Surrogate-model predictions

According to estimated HSE06, Ta on Al's site next to a vacancy of As in zinc-blende AlAs (F-43m) has a binding energy (positive if bound) for Ta_Al⁺ + V_As⁰ → (Ta_Al–V_As)⁺ of 1.54 eV. According to ML-HSE06, the Sn-Zn pair (Sn_Ge–Zn_Ge) in Ge has a binding energy (positive if bound) for Sn_Ge⁰ + Zn_Ge²⁻ + h⁺ → (Sn_Ge–Zn_Ge)⁻ of 0.1 eV. At the ML-predicted r2SCAN level, Co migration by the interstitial mechanism in LiTaO3 (R3c) (rhombohedral, charge 0) shows a migration barrier of 0.68 eV. At the estimated HSE06 level, the C-Lu pair (C_Al–Lu_Al) in sapphire (Al₂O₃) shows a binding energy (positive if bound) for C_Al³⁻ + Lu_Al⁰ + e⁻ → (C_Al–Lu_Al)⁴⁻ of 2.23 eV. At the ML-predicted HSE06 level, the Cd-Sc pair (Cd_In–Sc_In) in InP shows a binding energy (positive if bound) for E_F = E_v + E_g/2 of 0.01 eV. At the ML-HSE06 level, the vacancy-Li pair (V_O–Liᵢ) in low quartz (O₂Si) shows a binding energy (positive if bound) for V_O²⁺ + Liᵢ⁺ → (V_O–Liᵢ)³⁺ of -1.63 eV. At the ML-predicted HSE06 level, the Al-Br pair (Al_Zn–Br_S) in zinc blende SZn shows a binding energy (positive if bound) for neutral pair from neutral constituents of 1.35 eV. At the ML-estimated HSE06 level, the Al-Cu pair (Al_Hf–Cu_Hf) in ordered Hf₀.₅Zr₀.₅O₂ (Pc) (alloy with ordered site occupancy) shows a binding energy (positive if bound) for Al_Hf⁻ + Cu_Hf²⁻ → (Al_Hf–Cu_Hf)³⁻ of 0.21 eV.